Surrogate-model predictions

Q: What does ML-r2SCAN+rVV10 give for a bcc Cr(110)/monoclinic TiS3(10-1) junction (remark: this method failed a lab check: work of separation)?
A: The ideal work of separation is 3.35 J m⁻².

Task: estimate the ML-r2SCAN+rVV10 result for P63/mmc Nb2GaC(0001) on Cmce Ga(111).
Answer: ideal work of separation 3.69 J m⁻²

Q: What does ML-r2SCAN+rVV10 give for a zinc-blende ZnTe(110)/orthorhombic ThSe2(100) junction?
A: The ideal work of separation is 0.21 J m⁻².

Q: What does ML-r2SCAN+rVV10 give for a GaSe(0001) (P63/mmc)/tetragonal BiOCl(001) junction?
A: The ideal work of separation is 0.19 J m⁻².

Q: What does ML-r2SCAN+rVV10 give for an α-W(100)/X1-La2SiO5(010) junction (remark: this method failed a lab check: work of separation)?
A: The ideal work of separation is 1.59 J m⁻².

Task: estimate the ML-r2SCAN+rVV10 result for a cubic Ca(110)/TaN(10-11) (P-6m2) junction.
Answer: ideal work of separation 2.02 J m⁻²

Task: estimate the ML-r2SCAN+rVV10 result for Fm-3m Au(110) on P42/mnm MoO2(001).
Answer: ideal work of separation 1.46 J m⁻²

Task: estimate the ML-r2SCAN+rVV10 result for Fm-3m LaSb(100) on P21/m Ta2Se3(10-1).
Answer: ideal work of separation 0.6 J m⁻²

Task: estimate the ML-r2SCAN+rVV10 result for a hcp Os(0001)/orthorhombic Sr2PdO3(001) junction (remark: this method failed a lab check: work of separation).
Answer: ideal work of separation 0.91 J m⁻²

Q: What does ML-r2SCAN+rVV10 give for P-6m2 NbN(10-10) on I4/mcm Zr2Si(211)?
A: The ideal work of separation is 3.67 J m⁻².

Task: estimate the ML-r2SCAN+rVV10 result for a hexagonal WN(0001)/tetragonal CuAl2(211) junction.
Answer: ideal work of separation 4.89 J m⁻²

Task: estimate the ML-r2SCAN+rVV10 result for Fm-3m NdTe(100) on I-4 BAsO4(100) (remark: this method failed a lab check: work of separation).
Answer: ideal work of separation 1.48 J m⁻²

Task: estimate the ML-r2SCAN+rVV10 result for a hexagonal Hf(0001)/hexagonal Sm(0001) junction.
Answer: ideal work of separation 2.83 J m⁻²

Q: What does ML-r2SCAN+rVV10 give for a hexagonal FeSn(20-21)/tetragonal Nb3Si(100) junction?
A: The ideal work of separation is 2.87 J m⁻².

Q: What does ML-r2SCAN+rVV10 give for a hexagonal Ti2AlC(0001)/rock-salt PaN(111) junction?
A: The ideal work of separation is 3.52 J m⁻².

Task: estimate the ML-r2SCAN+rVV10 result for a trigonal SiTe2(10-10)/hexagonal BaAg5(10-10) junction.
Answer: ideal work of separation 1.35 J m⁻²